Approximate values: calculated results with some random noise added.

The minimum computed energy of the pair at 5.08 Å relative to the pair at its shortest separation (total charge -1) for P on S's site next to W on Mo's site in 2H-MoS2 (P63/mmc), according to approximate DFT-r2SCAN, is about 0.06 eV.
With exchange and correlation described by approximate DFT-r2SCAN, the minimum computed energy of the pair at 4.91 Å relative to the pair at its shortest separation (total charge -1) for the Ca–F complex (CaZr–FO) in monoclinic ZrO2 is 0.74 eV.
The short answer is that the approximate DFT-r2SCAN minimum computed energy of the pair at 4.2 Å relative to the pair at its shortest separation (total charge +3) for the Si–vacancy complex (SiSc–VO) in cubic Sc2O3 (Ia-3) is about 1.08 eV.
The value we adopt for the approximate DFT-r2SCAN minimum computed energy of the pair at 4.77 Å relative to the pair at its shortest separation (total charge 0) of Cl on S's site next to N on S's site in 2H-MoS2 (P63/mmc) is about 0.37 eV.
Within the approximate DFT-r2SCAN approximation, the minimum computed energy of the pair at 4.63 Å relative to the pair at its shortest separation (total charge -2) for the C–Hf complex (CO–HfZr) in baddeleyite (ZrO2) takes the value -0.2 eV.
The approximate DFT-r2SCAN prediction for the minimum computed energy of the pair at 3.61 Å relative to the pair at its shortest separation (total charge -1) of the Ga–Si complex (GaSi–SiC) in 4H-SiC (remark: Ga_Si–Si_C can rearrange into a lower defect) is about -0.3 eV.
For the F–Y complex (FO–YHf) in ordered Hf0.5Zr0.5O2 (Pc, ordered alloy), we find the approximate DFT-r2SCAN minimum computed energy of the pair at 4.81 Å relative to the pair at its shortest separation (total charge 0) to be 0.09 eV.
Approximate DFT-r2SCAN puts the minimum computed energy of the pair at 3.92 Å relative to the pair at its shortest separation (total charge +2) for the Zr–vacancy complex (ZrHf–VO) in baddeleyite-type HfO2 at 0.1 eV.
